Surrogate-model predictions

{"formula": "4H-SiC", "sg": "P63mc", "case": "nearest-neighbour pair of a single As atom replacing Si and Mg on the Si sublattice", "xc": "surrogate HSE06", "remark": "shallow levels aren't counted", "ε(0/-1) above the valence band maximum [eV]": 0.8}
{"formula": "wurtzite AlN", "case": "Mo on Al's site next to interstitial H", "xc": "estimated HSE06", "remark": "shallow levels aren't counted", "-1/-2 level relative to the VBM [eV]": 5.25}
{"formula": "InGaZnO4", "sg": "P2/m", "case": "complex of Si at an In site and a N atom at an interstitial site, an ordered alloy", "xc": "estimated HSE06", "remark": "shallow levels aren't counted", "location of ε(+2/+1) above the valence band edge [eV]": 1.36}
{"formula": "monoclinic HfO2", "sg": "P21/c", "case": "phosphorus replacing an oxygen atom paired with a strontium atom occupying a hafnium site", "xc": "estimated HSE06", "remark": "shallow levels aren't counted", "position of the +5/+3 level above the VBM [eV]": 1.34}
{"formula": "α-quartz SiO2", "case": "Cu_i-O_i complex", "xc": "ML-HSE06", "remark": "shallow levels aren't counted", "position of the +1/0 level above the VBM [eV]": 2.85}
{"formula": "HfZrO4", "sg": "Pc", "case": "empty O lattice site immediately neighbouring Cr at an interstitial site, an ordered alloy", "xc": "ML-estimated HSE06", "remark": "shallow levels aren't counted", "ε(-1/-2) referenced to the valence band edge [eV]": 4.98}
{"formula": "silicon", "case": "Ru on Si's site next to a vacancy of Si", "xc": "ML-predicted HSE06", "remark": "shallow levels aren't counted", "transition level above valence band (0/-1) [eV]": 0.91}
{"formula": "quartz-type GeO2", "case": "Br on O's site next to Hf on Ge's site", "xc": "surrogate HSE06", "remark": "shallow levels aren't counted", "transition level above valence band (+1/0) [eV]": 4.88}